NaBi4Ni2O4F9 in C2/c was studied in ML-HSE06, where its predicted band-gap energy equals 4.42 eV.
Within ML-GW (G0W0 from HSE06), Mn3AlAs3 in Cm is found to have a predicted band-gap energy of 1.02 eV.
Within ML-HSE06, RhGeAs in R3m is found to have a predicted band-gap energy of 0.00 eV.
Within ML-HSEsol, Na16In8Al8TeS31 in P1 is found to have a predicted band-gap energy of 3.36 eV.
Within ML-HSE06, CdZnInOF5 in Cmmm is found to have a predicted band-gap energy of 3.22 eV.
Cu2(NH2)F3 in Cmcm was studied in ML-HSE06, where its predicted band-gap energy equals 3.40 eV.
MgRh3B in Pm-3m was studied in ML-HSE06, where its predicted band-gap energy equals 0.00 eV.
CsNpF6 in R-3 was studied in ML-HSE06, where its predicted band-gap energy equals 3.56 eV.
Within ML-HSE06, TlSbMo6W3Se20 in P-6m2 is found to have a predicted band-gap energy of 0.87 eV.
ScGaSiO5 in Pnma was studied in ML-HSE06, where its predicted band-gap energy equals 6.02 eV.
RbCuIBr6 in P1 was studied in ML-HSE06, where its predicted band-gap energy equals 1.72 eV.
C15H13NO7S in P-1 was studied in ML-HSE06, where its predicted band-gap energy equals 3.16 eV.
Within ML-HSE06, SrBrCl in F-43m is found to have a predicted band-gap energy of 6.06 eV.
Within ML-HSE06, Co2GaF7 in P63/mmc is found to have a predicted band-gap energy of 4.92 eV.
K2OsCOBr5 in Pnma was studied in ML-HSE06, where its predicted band-gap energy equals 1.99 eV.
Within ML-DD-r²SCANH with spin-orbit coupling, RaZn3(NH2)3ClF4 in P1 is found to have a predicted band-gap energy of 7.24 eV.
Ba2Na6SrBe6F24 in P-1 was studied in ML-HSE06, where its predicted band-gap energy equals 9.59 eV.
Tl2Zr(AsO4)2 in P-3 was studied in ML-HSE06, where its predicted band-gap energy equals 5.00 eV.
Within ML-HSE06, Mg19SnSe19 in P3 is found to have a predicted band-gap energy of 1.63 eV.
Within ML-HSE06, BaAgCuSiTe4 in P31 is found to have a predicted band-gap energy of 1.60 eV.
Ge6W8Si3As6Te5Se2S15 in P3 was studied in ML-HSE06, where its predicted band-gap energy equals 1.01 eV.
Ag4As7VF48 in P1 was studied in ML-HSE06, where its predicted band-gap energy equals 2.62 eV.
ZrHf2O6 in P1 was studied in ML-DD-RSH-CAM with spin-orbit coupling, where its predicted band-gap energy equals 6.80 eV.
GaAlAs2O8 in P-1 was studied in ML-HSE06, where its predicted band-gap energy equals 3.97 eV.
Au8Al2Si in Immm was studied in ML-HSE06, where its predicted band-gap energy equals 0.00 eV.
Sn3In2O9(O2) in C2/m was studied in ML-HSE06, where its predicted band-gap energy equals 2.47 eV.
Within ML-HSE06, Al3GeTe2 in P3m1 is found to have a predicted band-gap energy of 0.10 eV.
Ru2NbO6 in Pmmn was studied in ML-HSE06, where its predicted band-gap energy equals 0.13 eV.
KYHP3O10 in P-1 was studied in ML-HSE06, where its predicted band-gap energy equals 7.51 eV.
SrZn3O4 in I-42m was studied in ML-HSE06, where its predicted band-gap energy equals 2.64 eV.
Ruddlesden-Popper Ca4Mn3O10 was studied in ML-GW (G0W0 from r²SCAN), where its predicted band-gap energy equals 2.54 eV.
Li4B2O5 in C2/c was studied in an ML model of an optimally tuned hybrid with spin-orbit coupling, where its predicted band-gap energy equals 9.32 eV.